# A fitted model's guesses for real and hypothetical materials

With ML-r²SCAN, we obtain for rubidium hydride (RbH) (space group Fm3̄m, #225) a bulk modulus of 12.9 GPa.